Output of a DFT surrogate for materials that may not exist (not calculations)

Calculations on glassy Al$_{0.63}$Hf$_{0.25}$Si$_{0.12}$O$_x$N$_y$ (N/(N+O) = 0.36) with ML-r2SCAN meta-GGA (remark: a learned potential made the glass) yield an ε(0) of 12.1. With ML-r2SCAN+rVV10 with HSE06 band edges, we obtain for Al$_\text{Ge}$ in germanium ditelluride in Pna2$_1$ (remark: further charges may be stable) a trap level E$_t$ − E$_v$ (-1/0) of 0.07 eV.